Formula, Symmetry, System, Theory, Result
(0001) hexagonal BaPtTe surface, "P6_3/mmc, #194", -, ML-RPBE, adsorption energy of O by RPBE 0.19 eV
(210) cubic MnO surface, "Fm-3m, #225", -, ML-RPBE, adsorption energy of S by RPBE -0.29 eV
(210) Heusler Ni2NbSn surface, -, -, ML-RPBE, adsorption energy of CO by RPBE -1.60 eV
Ti3SnO7, P21, (011) surface, ML-r2SCAN meta-GGA, adsorption energy of H by r2SCAN 0.13 eV
(101) tetragonal Zn8Ga7Cu32Sn surface, "P4mm, #99", -, ML-RPBE, adsorption energy of CO by RPBE -0.55 eV
Sc2Hf5NbN8, P-3m1, (10-10) surface, ML-RPBE, adsorption energy of OH by RPBE -2.06 eV
(201) orthorhombic LaYCu2 surface, "Pmma, #51", -, ML-RPBE, adsorption energy of CO by RPBE -1.60 eV
ThHfS2, R-3m, (10-14) surface, ML-RPBE, adsorption energy of CO by RPBE -1.40 eV